Output of a DFT surrogate for possibly hypothetical materials:

| formula | symmetry | theory | result |
|---|---|---|---|
| NaB<sub>5</sub>C | P4mm, tetragonal | ML-r²SCAN | static k value 8.8 |
| Ni<sub>3</sub>SrGe<sub>2</sub> | P6<sub>3</sub>/mmc, hexagonal | ML-r²SCAN | rigidity modulus 40.8 GPa |